{"compound": "calcium monoselenide", "space_group": "Fm3̄m, cubic", "system": "F-on-Se substitution, in the growth that favours it most", "method": "ML-r²SCAN with HSE06 band edges", "remark": "further charges may be stable", "formation energy with Fermi level at valence band top (charge +1) [eV]": -1.45}